At the ML-r2SCAN with HSE06 band edges level, YPt3 on GaSb (100) (remark: this method failed a lab check) shows a Schottky barrier Φn of 0.4 eV.
At the ML-r2SCAN with HSE06 band edges level, Zr2Ga on Si(111) (remark: this method failed a lab check) shows a Schottky barrier Φn of 0.3 eV.
According to ML-r2SCAN with HSE06 band edges, CuS2 on GaN (0001) (remark: this method failed a lab check) has a Schottky barrier Φn of 0.5 eV.
According to ML-r2SCAN with HSE06 band edges, Ta2Ni on AlGaN2 (000-1) (remark: this method failed a lab check) has a Schottky barrier Φn of 1.8 eV.
According to ML-r2SCAN with HSE06 band edges, Cu2Sb on 6H-SiC (0001) (remark: this method failed a lab check) has a Schottky barrier Φn of 1.0 eV.
According to ML-r2SCAN with HSE06 band edges, Lu3Si5 on diamond (100) (remark: this method failed a lab check) has a Schottky barrier Φn of 4.4 eV.
At the ML-r2SCAN with HSE06 band edges level, ErZn12 on 6H-SiC (0001) (remark: this method failed a lab check; 4f levels left out) shows a Schottky barrier Φn of 1.2 eV.
According to ML-r2SCAN with HSE06 band edges, CuAl2 on GaN(0001) (remark: this method failed a lab check) has a Schottky barrier Φn of 0.4 eV.
According to ML-r2SCAN with HSE06 band edges, Re3B on ZnS (001) (remark: this method failed a lab check) has a Schottky barrier Φn of 1.3 eV.
According to ML-r2SCAN with HSE06 band edges, IrTe2 on diamond (100) (remark: this method failed a lab check) has a Schottky barrier Φn of 4.2 eV.
At the ML-r2SCAN with HSE06 band edges level, ScH2 on Cd2SeTe (001) (remark: this method failed a lab check) shows a Schottky barrier Φn of -0.2 eV.
At the ML-r2SCAN with HSE06 band edges level, LaPb3 on GaN (10-10) (remark: this method failed a lab check) shows a Schottky barrier Φn of 0.9 eV.
At the ML-r2SCAN with HSE06 band edges level, Zr2Cu on 4H-SiC(000-1) (remark: this method failed a lab check) shows a Schottky barrier Φn of 1.3 eV.
At the ML-r2SCAN with HSE06 band edges level, Au3Zn on 4H-SiC (000-1) (remark: this method failed a lab check) shows a Schottky barrier Φn of 1.6 eV.
According to ML-r2SCAN with HSE06 band edges, TaIr on O-terminated diamond(110) (remark: this method failed a lab check) has a Schottky barrier Φn of 3.3 eV.
According to ML-r2SCAN with HSE06 band edges, PtBi on Ga2AsSb (110) (remark: this method failed a lab check) has a Schottky barrier Φn of 0.2 eV.
At the ML-r2SCAN with HSE06 band edges level, TiZn2 on Si (100), with Be segregation (remark: this method failed a lab check) shows a Schottky barrier Φn of 0.4 eV.
At the ML-r2SCAN with HSE06 band edges level, VAu2 on AlSb(001) (remark: this method failed a lab check) shows a Schottky barrier Φn of 1.1 eV.
At the ML-r2SCAN with HSE06 band edges level, Nb3Sb on O-terminated diamond(111) (remark: this method failed a lab check) shows a Schottky barrier Φn of 3.7 eV.
According to ML-r2SCAN with HSE06 band edges, CrSi on Si (111), with Zn segregation (remark: this method failed a lab check) has a Schottky barrier Φn of 0.6 eV.
At the ML-r2SCAN with HSE06 band edges level, Ti3AlC2 on Si(111), with segregated Zr (remark: this method failed a lab check) shows a Schottky barrier Φn of 0.3 eV.
According to ML-r2SCAN with HSE06 band edges, Ti3SiC2 on Si (111) (remark: this method failed a lab check) has a Schottky barrier Φn of 0.4 eV.
According to ML-r2SCAN with HSE06 band edges, VAu2 on GaN (10-10) (remark: this method failed a lab check) has a Schottky barrier Φn of 0.8 eV.
At the ML-r2SCAN with HSE06 band edges level, Pd3B on GaP (110) (remark: this method failed a lab check) shows a Schottky barrier Φn of 1.3 eV.